## monoclinic Ba2Cu2ThSe5 [C2/m], (100) facet
ML-r2SCAN results
surface energy: 0.48 J/m2

## trigonal GaPaTe3 [P-3m1]
ML-HSE06+D3 results
estimated band gap: 0.73 eV

## amorphous Pr0.9Zn0.1O1.45 on GaN
ML-r2SCAN with hybrid band edges results
remark: a learned potential made the glass; this method failed a lab check; 4f levels left out
electron barrier: 1.32 eV

## amorphous Cu59Ga25W16 oxide
ML-r2SCAN+rVV10 results
remark: a learned potential made the glass
formation energy: -1.68 eV/atom

## orthorhombic CuMnSi2 [Cmcm], (110) facet
ML-r2SCAN results
surface energy: 1.24 J/m2

## Cu2Sb/InGaP2 (001) interface
ML-r2SCAN results
interface energy: 0.51 J/m²

## rhombohedral Co8C3OCr4 [R-3m]
ML-r2SCAN results
formation energy: 0.00 eV/atom

## amorphous Zn0.53Sn0.31Bi0.16O1.39
ML-r2SCAN results
remark: a learned potential made the glass
static dielectric constant: 16.7

## β-AlGa0.5In0.5O3/β-Ga1.25Al0.75O3 interface (substrate: β-Al0.25Ga1.75O3(−201))
an ML model of a dielectric-dependent hybrid + SOC results
remark: this method failed a lab check
electron barrier from the first layer into the second: 0.34 eV

## amorphous Se0.53Ge0.22Sb0.13S0.12
ML-r2SCAN+D3 results
remark: a learned potential made the glass
estimated gap without tail states: 1.82 eV

## Dy3Nb3Zn4Au4O18 [Pa-3]
ML-r2SCAN results
mean lattice thermal conductivity with one isotope of each element at 300 K by the Boltzmann equation in r2SCAN: 1.36 W/(m K)

## KSbO3/AgNbO3 interface (substrate: LaGaO3(001))
an ML model of a dielectric-dependent hybrid + SOC results
remark: this method failed a lab check
electron barrier from the first layer into the second: 1.83 eV

## SnS2 (0001)/Bi2Te2Se (0001), coincidence cell 2
ML-r2SCAN+rVV10 with HSE06 band edges results
valence offset (film less substrate): -1.83 eV

## Fr4Sr3CaBi4 [P-42m], (001) surface
ML-r2SCAN+rVV10 results
ionization potential: 2.38 eV

## VNi3/ZnS (110) interface
ML-r2SCAN with HSE06 band edges results
remark: this method failed a lab check
electron barrier: 1.25 eV

## Au (111) coating on AlF3 (11−20) (rhombohedral trifluoride type)
ML-r2SCAN+rVV10 results
remark: this method failed a lab check
work of separation: 0.25 J/m²